Surrogate-model predictions

With ML-r2SCAN+rVV10, we obtain for Pm-3m CsAu(110) on I-42d CuGaS2(110) a work of separation of 0.71 J/m^2.
With ML-r2SCAN+rVV10, we obtain for rhombohedral InSe (0001) grown on cubic Tl2PtCl6 (111) a work of separation of 0.27 J/m^2.
Calculations on cubic Ca (100) grown on cubic SrS (100) with ML-r2SCAN+rVV10 (remark: this method failed a lab check: work of separation) yield a work of separation of 0.5 J/m^2.
Calculations on rock-salt NdTe (100) grown on hexagonal NbB2 (0001) with ML-r2SCAN+rVV10 yield a work of separation of 2.3 J/m^2.
With ML-r2SCAN+rVV10, we obtain for I41md NbAs(001) on Pmn21 AgCd2GaS4(100) (remark: this method failed a lab check: work of separation) a work of separation of 2.75 J/m^2.
With ML-r2SCAN+rVV10, we obtain for cubic Si (111) grown on orthorhombic Ba2ZnAs2 (110) a work of separation of 1.24 J/m^2.
With ML-r2SCAN+rVV10, we obtain for tetragonal MnIr (112) grown on monoclinic Ta6S (10-1) a work of separation of 4.15 J/m^2.
With ML-r2SCAN+rVV10, we obtain for tetragonal ZrSiS (001) grown on fcc Pb (111) a work of separation of 0.59 J/m^2.